Estimates for ideal, clean interfaces

ML-predicted r2SCAN+rVV10 run on P6/mmm YSi2(10-10) on R-3 Pd20Te7(01-12) finished: ideal work of separation (W_sep) = 2.9 J/m2
ML-predicted r2SCAN+rVV10 run on ZnGa₂O₄(100) with an AgCoO₂(101̄0) overlayer finished: ideal work of separation (W_sep) = 1.1 J/m2